Output of a DFT surrogate for materials that may not exist (not calculations)

Calculations on Cl on Se's site in Ba2GeTe2Se2 in P21/m with ML-HSE06 (remark: further charges may be stable) yield a trap level E$_t$ − E$_v$ (0/-1) of 0.89 eV.
Calculations on Sc on In's site in InNbO4 in P2/c with ML-DD-RSH-CAM (remark: further charges may be stable) yield a trap level E$_t$ − E$_v$ (0/-1) of 5.44 eV.